Estimates for ideal, clean interfaces

When I4/m Zr5Te4(100) on Cmcm CaAg(001) is calculated with ML-estimated r²SCAN+rVV10, the ideal work of separation is 0.9 J m⁻².

We ran ML-estimated r²SCAN+rVV10 on cubic Si(111) grown on triclinic Bi₄O₇(010) and found that its ideal work of separation is 2.2 J m⁻².

We ran ML-estimated r²SCAN+rVV10 on V(110) bonded to BaO-terminated BaSnO₃(001) (remark: this method failed a lab check: a work of adhesion's change between two substrates) and found that its ideal work of separation is 1.48 J m⁻².

We ran ML-estimated r²SCAN+rVV10 on hexagonal MoC(101̄0) grown on Pu2C3-type Y₂C₃(110) and found that its ideal work of separation is 3.29 J m⁻².

We ran ML-estimated r²SCAN+rVV10 on L12 NbRh₃(111) grown on cubic Cu₃Au(111) and found that its ideal work of separation is 4.17 J m⁻².

We ran ML-estimated r²SCAN+rVV10 on tetragonal W₂B(101) grown on rhombohedral TlErS₂(0001) (remark: this method failed a lab check: work of separation) and found that its ideal work of separation is 0.94 J m⁻².

We ran ML-estimated r²SCAN+rVV10 on Cu3Au-type VIr₃(100) grown on cubic La(111) and found that its ideal work of separation is 4.21 J m⁻².

When Au(111) bonded to baddeleyite-structured HfO₂(111) is calculated with ML-estimated r²SCAN+rVV10 (remark: this method failed a lab check: a work of adhesion's change between two substrates), the ideal work of separation is 0.68 J m⁻².

When Fm-3m Co2MnSi(110) on P63/mmc SrIn2P2(0001) is calculated with ML-estimated r²SCAN+rVV10 (remark: this method failed a lab check: work of separation), the ideal work of separation is 2.21 J m⁻².

When Zr(0001) bonded to B-terminated MgB₂(0001) is calculated with ML-estimated r²SCAN+rVV10 (remark: this method has passed no lab check, and failed one on pairs that react), the ideal work of separation is 7.59 J m⁻².

We ran ML-estimated r²SCAN+rVV10 on Pbcn W2C(101) on I-42d CuBSe2(101) (remark: this method failed a lab check: work of separation) and found that its ideal work of separation is 2.6 J m⁻².

When orthorhombic BeSiN₂(010) grown on orthorhombic Sr₂Ge(100) is calculated with ML-estimated r²SCAN+rVV10, the ideal work of separation is 1.45 J m⁻².